Estimated by a model fitted to DFT

Task: estimate the ML-r²SCAN+rVV10 result for P63/mmc Sm(0001) on Pm-3m NdZn(100).
Answer: interfacial work of separation 2.24 J m-2

Q: What does ML-r²SCAN+rVV10 give for KPrS$_2$(10$\bar{1}$4) on Ba$_2$In$_2$O$_5$(100)?
A: The interfacial work of separation is 1.08 J m-2.

Q: What does ML-r²SCAN+rVV10 give for HfSi(210) on Hf$_2$Si(101)?
A: The interfacial work of separation is 2.97 J m-2.

Q: What does ML-r²SCAN+rVV10 give for NbGa$_3$(001) on Hf$_5$Te$_4$(110)?
A: The interfacial work of separation is 1.61 J m-2.

Task: estimate the ML-r²SCAN+rVV10 result for VH$_2$(111) on Mo$_3$Si(100).
Answer: interfacial work of separation 2.98 J m-2

Task: estimate the ML-r²SCAN+rVV10 result for Pnma CsPbBr3(010) on P4mm PbTiO3(100).
Answer: interfacial work of separation 0.91 J m-2

Task: estimate the ML-r²SCAN+rVV10 result for PrAlO$_3$(11$\bar{2}$0) on BiAlO$_3$(11$\bar{2}$0).
Answer: interfacial work of separation 3.66 J m-2

Task: estimate the ML-r²SCAN+rVV10 result for RuGe(110) on AlAs(110).
Answer: interfacial work of separation 1.72 J m-2

Task: estimate the ML-r²SCAN+rVV10 result for R-3m Y2C(10-14) on Fm-3m NaF(100) (remark: this method failed a lab check: work of separation).
Answer: interfacial work of separation 0.52 J m-2

Task: estimate the ML-r²SCAN+rVV10 result for Bi(01$\bar{1}$5) on Cu(100).
Answer: interfacial work of separation 1.59 J m-2

Task: estimate the ML-r²SCAN+rVV10 result for Im-3m Na(110) on P-31m Ta2N(11-2-1).
Answer: interfacial work of separation 1.19 J m-2

Q: What does ML-r²SCAN+rVV10 give for CuSe$_2$(101) on PbS(100) (remark: this method failed a lab check: work of separation)?
A: The interfacial work of separation is 0.49 J m-2.

Q: What does ML-r²SCAN+rVV10 give for Ir(110) on Ti(10$\bar{1}$1)?
A: The interfacial work of separation is 6.75 J m-2.

Task: estimate the ML-r²SCAN+rVV10 result for Ru$_5$Si$_3$(100) on PrH$_2$(111).
Answer: interfacial work of separation 3.04 J m-2

Task: estimate the ML-r²SCAN+rVV10 result for LaGa$_2$(0001) on YB$_6$(111).
Answer: interfacial work of separation 1.82 J m-2

Task: estimate the ML-r²SCAN+rVV10 result for LaMg$_3$(111) on CaCrO$_4$(110) (remark: this method failed a lab check: work of separation).
Answer: interfacial work of separation 1.87 J m-2

Q: What does ML-r²SCAN+rVV10 give for Mo$_3$Ge(100) on Li(110)?
A: The interfacial work of separation is 2.22 J m-2.

Q: What does ML-r²SCAN+rVV10 give for Ni$_3$Si(100) on Tl(10$\bar{1}$0)?
A: The interfacial work of separation is 2.43 J m-2.

Q: What does ML-r²SCAN+rVV10 give for Pm-3m VTc(110) on Fd-3m ZrW2(110)?
A: The interfacial work of separation is 5.23 J m-2.

Q: What does ML-r²SCAN+rVV10 give for hexagonal CdSe(11$\bar{2}$0) on GaSb(110)?
A: The interfacial work of separation is 0.48 J m-2.

Task: estimate the ML-r²SCAN+rVV10 result for Fe(110) on AgScSe$_2$(10$\bar{1}$2) (remark: this method failed a lab check: work of separation).
Answer: interfacial work of separation 1.86 J m-2

Q: What does ML-r²SCAN+rVV10 give for Cs$_2$GeF$_6$(110) on TbN(100)?
A: The interfacial work of separation is 0.51 J m-2.

Q: What does ML-r²SCAN+rVV10 give for P4/mmm FePt(001) on I4/mcm W2B(001)?
A: The interfacial work of separation is 6.59 J m-2.

Task: estimate the ML-r²SCAN+rVV10 result for Be(0001) on Zr-ended SrZrO3(010) (orthorhombic perovskite structure) (remark: this method failed a lab check: a work of adhesion's change between two substrates).
Answer: interfacial work of separation 1.22 J m-2